Surrogate-model predictions for real and hypothetical materials

Within ML-r²SCAN+rVV10, the (100) surface of Cs3PrTe2S3 in Cc (remark: 4f levels left out) is found to have a VBM depth below vacuum of 3.32 eV.
V11Zn4CoIr5W in No. 156 was studied in ML-r²SCAN, where its B_0 equals 221 GPa.
Within ML-r²SCAN, the (015) surface of Nb2CoSi2 in No. 71 is found to have a γ_surf of 2.48 J/m2.
amorphous Y55Te32Al13 oxynitride with 37% N was studied in ML-HSE (remark: a learned potential made the glass), where its predicted gap with tail states equals 3.07 eV.
Cs2Ga2TeSe3 in No. 1 was studied in ML-r²SCAN, where its hole effective mass m_h* equals 1.62 m₀.
Within ML-r²SCAN, NbSi2 on diamond(110) is found to have an interfacial energy γ of 4.20 J/m2.
Within ML-r²SCAN, CdGa2SnAs4 in No. 121 is found to have an electron effective mass m* of 0.050 m₀.
Within ML-r²SCAN, AgZn2InS4 in No. 82 is found to have an optical dielectric constant of 5.99.
a film of cubic Na2S(111) on cubic CaF2(111) was studied in ML-r²SCAN+rVV10 (remark: this method failed a lab check), where its work of separation W_sep equals 0.30 J/m2.
Within ML-r²SCAN, YTa7O19 in P-6c2 (temperature: 300) is found to have a directionally averaged lattice thermal conductivity κ_l at room temperature for a monoisotopic composition (Peierls–Boltzmann equation, r2SCAN) of 2.05 W/(m·K).
Within ML-r²SCAN+rVV10 with HSE06 band edges, monolayer ZrSe3 on Re(10-10) (remark: this method failed a lab check) is found to have an n-type barrier height of 0.18 eV.
a film of face-centered cubic Pd(111) on cubic InSb(110) was studied in ML-r²SCAN+rVV10 (remark: this method failed a lab check), where its work of separation W_sep equals 2.47 J/m2.
Within ML-r²SCAN+rVV10, melt-quenched amorphous Ti-Se-In (33 at.% Se and 13 at.% In, balance Ti) (remark: a learned potential made the glass) is found to have a mass density of 5.28 g/cm³.
Within an ML model of a dielectric-dependent hybrid + SOC, CaTiO3/NaSbO3 on SrSnO3(001) (remark: this method failed a lab check) is found to have a hole barrier from CaTiO3 into NaSbO3 of 0.68 eV.
Within ML-r²SCAN, the (001) surface of Ag4ZnP12 in No. 14 is found to have a γ_surf of 0.59 J/m2.
Within ML-r²SCAN, Ti6CoN in No. 163 is found to have a ρ(300 K) of 181 uOhm cm.